Approximate values from a learned model for possibly hypothetical materials.

| Formula | Space group | Theory | Predicted bandgap energy [eV] |
|---|---|---|---|
| Tl<sub>3</sub>Cu<sub>2</sub>O<sub>5</sub> | Cmcm, No. 63 | ML-r²SCANh | 1.14 |
| Ti<sub>2</sub>Be<sub>3</sub>B<sub>2</sub> | Cmmm, No. 65 | ML-r2SCAN meta-GGA | 0.00 |
| CuPt<sub>3</sub>P<sub>8</sub> | R-3, No. 148 | ML-r2SCAN meta-GGA | 0.00 |
| Sc5Se7 | P-1 | ML-r²SCAN+rVV10 | 0.00 |